Wherever a method is named below, the value is a machine-learned estimate of what it would give, not a calculation or measurement. Some random noise has been added.

For the complex formed when a single N interstitial joins a cluster of two Si substituted next to a vacancy in diamond-cubic germanium (Fd-3m, cubic), we find the surrogate HSE06 interstitial trapping energy (energy before capture minus energy after, neutral charge states throughout) to be 3.97 eV.
Note that the surrogate HSE06 binding energy (positive = bound) for neutral pair from neutral constituents for the Ti<sub>Si</sub>–Be<sub>Si</sub> center in Si (silicon) is 1.5 eV.
[surrogate HSE06] The pairing energy (isolated defects minus complex) for neutral pair from neutral constituents for a Ni_i-C_Ge pair in zincblende Si0.5Ge0.5 (F-43m, cubic, compositionally ordered alloy) is about 0.65 eV.
Based on surrogate HSE06, the E_bind (neutral pair from neutral constituents, energy cost of separating the pair) for the B–W complex (B_i–W_Si) in diamond cubic silicon (No. 227) is estimated at 3.9 eV.
What does surrogate HSE06 give for the pair binding energy (positive = bound) for neutral pair from neutral constituents of Cl_i-Zn_i in α-Ge? 0.79 eV.
